Q: What does ML-HSE give for AlHCl2 (Immm, No. 71)?
A: The ion-clamped dielectric constant is 3.23.

Q: What does ML-r²SCAN give for Ga8In7BiAs8P8 (P1)?
A: The ε∞ (r2SCAN) is 12.7.

Q: What does ML-HSE give for FeNb2O6 (Pbcn)?
A: The ion-clamped dielectric constant is 5.17.

Task: estimate the ML-r²SCAN result for Ti4Tl4CaO15 (P21/c, No. 14).
Answer: ion-clamped dielectric constant 6.65

Task: estimate the ML-HSE result for Y2Mg2O5 (R-3m).
Answer: ion-clamped dielectric constant 3.39

Q: What does ML-r²SCAN give for MgIn2O4 (Imma)?
A: The ε∞ (r2SCAN) is 3.93.

Q: What does ML-r²SCAN give for NaSbTe2 (R-3m)?
A: The ε∞ (r2SCAN) is 14.4.

Q: What does ML-HSE give for YNaSe2 (R-3m, No. 166)?
A: The ion-clamped dielectric constant is 5.26.